| formula | symmetry | system | method | ionization energy [eV] |
|---|---|---|---|---|
| (01-12) LaBe4C2N surface | No. 166 | - | ML-r2SCAN | 2.87 |
| Zn4SSe3 | R3m | (11-20) surface | ML-r²SCAN+rVV10 | 6.08 |
| (100) Mg2Cu6K4As4S13 surface | No. 121 | - | ML-r2SCAN | 4.30 |
| AlP (aluminum monophosphide) | No. 136 | (100) surface | ML-r²SCAN+rVV10 | 6.04 |